Formula & Symmetry & System & Method & Result \\
\hline
silver rhodium sulfide AgRhS$_{2}$ & I-42d, #122 & - & ML-r2SCAN+rVV10 & isotropic average of the lattice thermal conductivity tensor at 300 K without isotopic disorder (phonon Boltzmann equation, r2SCAN meta-GGA) 1.2 W m⁻¹ K⁻¹ \\
Zr9Mn3In2TeS26 & R3 & at 300 K & ML-r2SCAN+rVV10 & isotopically pure lattice thermal conductivity 2.4 W m⁻¹ K⁻¹ \\
strontium silicide SrSi$_{2}$ & Pnma, #62 & temperature: 300 & ML-r2SCAN+rVV10 & isotropic average of the lattice thermal conductivity tensor at 300 K without isotopic disorder (phonon Boltzmann equation, r2SCAN meta-GGA) 1.8 W m⁻¹ K⁻¹ \\
strontium lanthanum tantalum oxide Sr$_{2}$LaTaO$_{6}$ & P2$_{1}$/c, #14 & evaluated at temperature T = 300 K & ML-r²SCAN & isotopically pure lattice thermal conductivity 1.9 W m⁻¹ K⁻¹ \\
LiCu$_{11}$P$_{4}$O$_{16}$ & Cm, #8 & evaluated at temperature T = 300 K & ML-r²SCAN & isotopically pure lattice thermal conductivity 1.0 W m⁻¹ K⁻¹ \\
sodium rhenium hydride Na$_{2}$ReH$_{9}$ & P-62m, #189 & evaluated at temperature T = 300 K & ML-r²SCAN & isotopically pure lattice thermal conductivity 1.7 W m⁻¹ K⁻¹ \\
Ta$_{2}$SbAsO$_{10}$ & P2$_{1}$, #4 & evaluated at temperature T = 300 K & ML-r²SCAN & isotopically pure lattice thermal conductivity 7 W m⁻¹ K⁻¹ \\
BaZnSe$_{2}$O$_{6}$ & P2$_{1}$/c, #14 & evaluated at temperature T = 300 K & ML-r²SCAN & isotopically pure lattice thermal conductivity 0.8 W m⁻¹ K⁻¹ \\
InCr$_{5}$TeSe$_{7}$ & Ibam, #72 & evaluated at temperature T = 300 K & ML-r2SCAN+rVV10 & isotopically pure lattice thermal conductivity 2.6 W m⁻¹ K⁻¹ \\
magnesium scandium gallium oxide MgScGaO$_{4}$ & Imma, #74 & evaluated at temperature T = 300 K & ML-r²SCAN & isotopically pure lattice thermal conductivity 24 W m⁻¹ K⁻¹ \\
calcium zinc sulfide CaZn$_{3}$S$_{4}$ & P-43m, #215 & - & ML-r2SCAN+rVV10 & isotropic average of the lattice thermal conductivity tensor at 300 K without isotopic disorder (phonon Boltzmann equation, r2SCAN meta-GGA) 6 W m⁻¹ K⁻¹ \\
Mo$_{2}$VNbLi$_{2}$O$_{12}$ & C2, #5 & evaluated at temperature T = 300 K & ML-r²SCAN & isotopically pure lattice thermal conductivity 1.9 W m⁻¹ K⁻¹ \\